A fitted model's guesses for real and hypothetical materials.

[ML-DFT-HSE06] LiSrAgGeS4 (space group I-4): ion-clamped dielectric constant = 5.07
[an ML model of a dielectric-dependent hybrid + SOC] KTaO3/KNb0.5Sb0.5O3 on CaZr0.75Ti0.25O3(001) (remark: this method failed a lab check): conduction band offset of KNb0.5Sb0.5O3 with respect to KTaO3 = 0.53 eV